Estimates, from a fitted model

# ML-estimated highest Γ-point phonon frequency [cm⁻¹]; ML-estimated volume per atom [Å³/atom]; ML-estimated ΔH_f [eV atom⁻¹]; ML-estimated indentation hardness [gigapascals]
EuSe$_{2}$I | 231, 30, -1.36, 1.37
LiTeCO | 1667, 18.4, -0.92, 1.81
LaCrTe3 | 214, 28, -1.07, 2.28
Ta$_{4}$Au$_{3}$Te$_{16}$ | 198, 28, -0.27, 1.97
Cs3Be2V3S3F16 | 915, 18.1, -2.84, 2.86
zinc metagermanate | 715, 10.1, -1.94, 9.8
CeB$_{6.1}$Zr$_{0.1}$ | 1255, 10.2, -0.57, 29.3
RbCdP | 252, 28, -0.46, 2.10
NiAlS3 | 458, 16.9, -0.87, 4.04
Ti$_{3}$Si$_{4}$N$_{2}$ | 554, 12.4, -0.97, 10.2
Cu$_{1.82}$Ni$_{0.18}$O | 618, 12.5, -0.64, 2.56
yttrium(III) telluride | 178, 34, -1.61, 2.13
GaAs$_{0.56}$P$_{0.44}$ (F$\bar{4}$3m) | 363, 22, -0.46, 7.7
Zn$_{2}$In$_{4}$Te$_{2}$As$_{2}$Se$_{9}$ | 272, 28, -0.49, 1.91
KRb(CN)$_{2}$ | 2007, 24, -0.34, 0.82
Y$_{3}$NiAlO$_{7}$ | 786, 12.2, -3.35, 10.0